Properties predicted by machine learning for materials that may not exist:

[ML-DFT-r2SCAN] a-SiO₂/a-HfO₂ interface with Yb–Hg oxide interlayer (cation ratio 75:25) (remark: a learned potential made the glass; this method failed a lab check; the HfO2 is largely crystalline): ΔV_T = -0.550 V
[ML-DFT-r2SCAN] amorphous SiO2/HfO2 with an oxide layer of 75% Ga and 25% Na (remark: a learned potential made the glass; this method failed a lab check; the HfO2 is largely crystalline): ΔV_T = -0.476 V
[ML-DFT-r2SCAN] a-SiO₂/a-HfO₂ interface with P–Te oxide interlayer (cation ratio 50:50) (remark: a learned potential made the glass; this method failed a lab check; the HfO2 is largely crystalline): ΔV_T = -0.854 V
[ML-DFT-r2SCAN] amorphous SiO₂–HfO₂ dielectric stack whose Ca–Sc–O interlayer contains 10.9×10¹⁴ cations per square centimetre (50% Ca and 50% Sc) (remark: a learned potential made the glass; this method failed a lab check; the HfO2 is largely crystalline): ΔV_T = -0.524 V
[ML-DFT-r2SCAN] a-SiO₂/a-HfO₂ interface with Be–Sr oxide interlayer (cation ratio 50:50) (remark: a learned potential made the glass; this method failed a lab check; the HfO2 is largely crystalline): ΔV_T = -0.661 V
[ML-DFT-r2SCAN] a-SiO₂/a-HfO₂ interface with Cs–Ce oxide interlayer (cation ratio 75:25) (remark: a learned potential made the glass; this method failed a lab check; the HfO2 is largely crystalline): ΔV_T = -1.641 V
[ML-DFT-r2SCAN] a-SiO₂/a-HfO₂ interface with Ge–S oxide interlayer (cation ratio 75:25) (remark: a learned potential made the glass; this method failed a lab check; the HfO2 is largely crystalline): ΔV_T = -0.295 V
[ML-DFT-r2SCAN] amorphous SiO₂–HfO₂ dielectric stack whose Pm–Bi–O interlayer contains 3.6×10¹⁴ cations per square centimetre (50% Pm and 50% Bi) (remark: a learned potential made the glass; this method failed a lab check; the HfO2 is largely crystalline): ΔV_T = -0.648 V
[ML-DFT-r2SCAN] a-SiO₂/a-HfO₂ interface with Lu–V oxide interlayer (cation ratio 50:50) (remark: a learned potential made the glass; this method failed a lab check; the HfO2 is largely crystalline): ΔV_T = -0.120 V
[ML-DFT-r2SCAN] a-SiO₂/a-HfO₂ interface with Ac–Sc oxide interlayer (cation ratio 75:25) (remark: a learned potential made the glass; this method failed a lab check; the HfO2 is largely crystalline): ΔV_T = -0.518 V
[ML-DFT-r2SCAN] amorphous SiO₂–HfO₂ dielectric stack whose Ce–Tl–O interlayer contains 3.6×10¹⁴ cations per square centimetre (50% Ce and 50% Tl) (remark: a learned potential made the glass; this method failed a lab check; the HfO2 is largely crystalline): ΔV_T = -0.683 V
[ML-DFT-r2SCAN] a-SiO₂/a-HfO₂ interface with Cs–Pb oxide interlayer (cation ratio 75:25) (remark: a learned potential made the glass; this method failed a lab check; the HfO2 is largely crystalline): ΔV_T = -1.960 V
[ML-DFT-r2SCAN] a-SiO₂/a-HfO₂ interface with Ga–Sn oxide interlayer (cation ratio 75:25) (remark: a learned potential made the glass; this method failed a lab check; the HfO2 is largely crystalline): ΔV_T = 0.082 V
[ML-DFT-r2SCAN] a-SiO₂/a-HfO₂ interface with Cs–La oxide interlayer (cation ratio 75:25) (remark: a learned potential made the glass; this method failed a lab check; the HfO2 is largely crystalline): ΔV_T = -1.866 V
[ML-DFT-r2SCAN] a-SiO₂/a-HfO₂ interface with Be–Yb oxide interlayer (cation ratio 75:25) (remark: a learned potential made the glass; this method failed a lab check; the HfO2 is largely crystalline): ΔV_T = -0.011 V
[ML-DFT-r2SCAN] amorphous SiO2/HfO2 with an oxide layer of In, at 10.9×10¹⁴ cations/cm² (remark: a learned potential made the glass; this method failed a lab check; the HfO2 is largely crystalline): ΔV_T = -0.168 V
[ML-DFT-r2SCAN] amorphous SiO2/HfO2 with an oxide layer of 50% Ba and 50% Ta (remark: a learned potential made the glass; this method failed a lab check; the HfO2 is largely crystalline): ΔV_T = -0.784 V
[ML-DFT-r2SCAN] a-SiO₂/a-HfO₂ interface with Tl–Ga oxide interlayer (cation ratio 75:25) (remark: a learned potential made the glass; this method failed a lab check; the HfO2 is largely crystalline): ΔV_T = -1.036 V
[ML-DFT-r2SCAN] amorphous SiO2/HfO2 with an oxide layer of 75% Sn and 25% Zr (remark: a learned potential made the glass; this method failed a lab check; the HfO2 is largely crystalline): ΔV_T = -0.057 V
[ML-DFT-r2SCAN] amorphous SiO₂/HfO₂ interface with 3.6×10¹⁴ tungsten atoms per cm² added as an oxide layer (remark: a learned potential made the glass; this method failed a lab check; the HfO2 is largely crystalline): ΔV_T = -0.222 V
[ML-DFT-r2SCAN] a-SiO₂/a-HfO₂ interface with In–Ra oxide interlayer (cation ratio 50:50) (remark: a learned potential made the glass; this method failed a lab check; the HfO2 is largely crystalline): ΔV_T = -0.832 V
[ML-DFT-r2SCAN] amorphous SiO2/HfO2 with an oxide layer of 75% In and 25% Ta (remark: a learned potential made the glass; this method failed a lab check; the HfO2 is largely crystalline): ΔV_T = -0.116 V
[ML-DFT-r2SCAN] amorphous SiO2/HfO2 with an oxide layer of 50% Po and 50% Li, at 3.6×10¹⁴ cations/cm² (remark: a learned potential made the glass; this method failed a lab check; the HfO2 is largely crystalline): ΔV_T = -1.030 V
[ML-DFT-r2SCAN] a-SiO₂/a-HfO₂ interface with Ta–Lu oxide interlayer (cation ratio 75:25) (remark: a learned potential made the glass; this method failed a lab check; the HfO2 is largely crystalline): ΔV_T = -0.084 V
[ML-DFT-r2SCAN] a-SiO₂/a-HfO₂ interface with Mg–Ho oxide interlayer (cation ratio 75:25) (remark: a learned potential made the glass; this method failed a lab check; the HfO2 is largely crystalline): ΔV_T = -0.341 V
[ML-DFT-r2SCAN] a-SiO₂/a-HfO₂ interface with Be–Y oxide interlayer (cation ratio 75:25) (remark: a learned potential made the glass; this method failed a lab check; the HfO2 is largely crystalline): ΔV_T = -0.070 V
[ML-DFT-r2SCAN] a-SiO₂/a-HfO₂ interface with Lu–V oxide interlayer (cation ratio 75:25) (remark: a learned potential made the glass; this method failed a lab check; the HfO2 is largely crystalline): ΔV_T = -0.171 V
[ML-DFT-r2SCAN] a-SiO₂/a-HfO₂ interface with Ca–Ti oxide interlayer (cation ratio 50:50) (remark: a learned potential made the glass; this method failed a lab check; the HfO2 is largely crystalline): ΔV_T = -0.442 V
[ML-DFT-r2SCAN] a-SiO₂/a-HfO₂ interface with Ti–Zr oxide interlayer (cation ratio 75:25) (remark: a learned potential made the glass; this method failed a lab check; the HfO2 is largely crystalline): ΔV_T = -0.066 V
[ML-DFT-r2SCAN] amorphous SiO2/HfO2 with an oxide layer of 50% Tm and 50% Y (remark: a learned potential made the glass; this method failed a lab check; the HfO2 is largely crystalline): ΔV_T = -0.318 V
[ML-DFT-r2SCAN] a-SiO₂/a-HfO₂ interface with In–Ba oxide interlayer (cation ratio 75:25) (remark: a learned potential made the glass; this method failed a lab check; the HfO2 is largely crystalline): ΔV_T = -0.603 V
[ML-DFT-r2SCAN] amorphous SiO2/HfO2 with an oxide layer of 75% Ac and 25% Na (remark: a learned potential made the glass; this method failed a lab check; the HfO2 is largely crystalline): ΔV_T = -0.920 V